These calculated values have been blurred a little, so none is exact

- zinc-blende GaSb [F-43m], Ga on Sb's site next to Ga on Sb's site: approximate DFT-HSE06 (remark: Ga_Sb(-1) may not be converged) complex binding energy (energy cost of separating the pair) for (Ga_Sb–Ga_Sb)′′ from Ga_Sb′ + Ga_Sb′ 0.07 eV
- alpha-Al2O3 [R-3c], pair made of a lanthanum substitutional on aluminum and a zirconium substitutional on aluminum: approximate DFT-HSE06 complex binding energy (energy cost of separating the pair) for (La_Al–Zr_Al)^• from La_Al^× + Zr_Al^• 0.14 eV
- wurtzite ZnO [P63mc], pair made of a lithium substitutional on zinc and a hydrogen interstitial defect: approximate DFT-HSE06 (remark: a level of Li_Zn(0) may be missing; Li_Zn probably holds its hole too weakly here) complex binding energy (energy cost of separating the pair) for EF at the VBM 1.38 eV
- zinc-blende CdTe, pair made of a gallium substitutional on cadmium and a hydrogen interstitial defect: approximate DFT-HSE06 complex binding energy (energy cost of separating the pair) for (Ga_Cd–H_i)^× from Ga_Cd^• + H_i′ 1.17 eV
- β-Ga2O3 [C2/m], Al on Ga's site next to Be on Ga's site: approximate DFT-HSE06 complex binding energy (energy cost of separating the pair) for (Al_Ga–Be_Ga)′ from Al_Ga^× + Be_Ga′ 0.1 eV
- monoclinic HfO2 [P21/c], C on O's site next to La on Hf's site: approximate DFT-HSE06 complex binding energy (energy cost of separating the pair) for (C_O–La_Hf)^•• from C_O^••• + La_Hf′ 1.64 eV
- zinc-blende AlAs [F-43m], vacancy of As next to interstitial H: approximate DFT-HSE06 complex binding energy (energy cost of separating the pair) for neutral pair from neutral constituents 2.71 eV
- monoclinic ZrO2 [P21/c], Mg on Zr's site next to Ti on Zr's site: approximate DFT-HSE06 complex binding energy (energy cost of separating the pair) for EF at the CBM -0.41 eV
- wurtzite AlN, pair made of a beryllium substitutional on aluminum and a zinc substitutional on aluminum: approximate DFT-HSE06 complex binding energy (energy cost of separating the pair) for neutral pair from neutral constituents -0.01 eV
- diamond-cubic Ge [Fd-3m], pair made of bismuth at a substitutional site and gallium at a substitutional site: approximate DFT-HSE06 complex binding energy (energy cost of separating the pair) for (Bi_Ge–Ga_Ge)^× from Bi_Ge^• + Ga_Ge′ 0.72 eV
- hexagonal La2O3 [P-3m1], Y on La's site next to interstitial H: approximate DFT-HSE06 complex binding energy (energy cost of separating the pair) for (Y_La–H_i)^• from Y_La^× + H_i^• 0.26 eV
- beta-Si3N4, pair made of a boron substitutional on silicon and a titanium substitutional on silicon: approximate DFT-HSE06 complex binding energy (energy cost of separating the pair) for (B_Si–Ti_Si)′ from B_Si′ + Ti_Si^× 0.03 eV
- zinc-blende SiGe [F-43m], vacancy of Ge next to a vacancy of Si, an ordered alloy: approximate DFT-HSE06 (remark: v_Ge–v_Si can rearrange into a lower defect; v_Ge(0) can rearrange into a lower defect) complex binding energy (energy cost of separating the pair) for (Vac_Ge–Vac_Si)′ from Vac_Ge^× + Vac_Si′ 2 eV
- 4H-SiC [P63mc], Si on C's site next to a vacancy of C: approximate DFT-HSE06 (remark: Si_C–v_C(-2) can rearrange into a lower defect; Si_C–v_C can rearrange into a lower defect) complex binding energy (energy cost of separating the pair) for (Si_C–Vac_C)′′ from Si_C^× + Vac_C′′ 1.18 eV
- zinc-blende GaAs [F-43m], Sn on Ga's site next to a vacancy of As: approximate DFT-HSE06 (remark: Sn_Ga–v_As can rearrange into a lower defect; v_As can rearrange into a lower defect) complex binding energy (energy cost of separating the pair) for neutral pair from neutral constituents 2.04 eV
- wurtzite GaN, pair made of a beryllium substitutional on gallium and a cadmium substitutional on gallium: approximate DFT-HSE06 (remark: the host may rearrange around Be_Ga–Cd_Ga(+1)) complex binding energy (energy cost of separating the pair) for (Be_Ga–Cd_Ga)^• from Be_Ga^× + Cd_Ga^• 1.23 eV